ML-HSE06+SOC gives the In0.125Al0.3125Ga0.5625N/Al0.6875Ga0.3125N heterojunction, (0001) orientation, at the in-plane lattice constant of In0.1875Ga0.8125N an estimated energy gap of In0.125Al0.3125Ga0.5625N of 3.09 eV.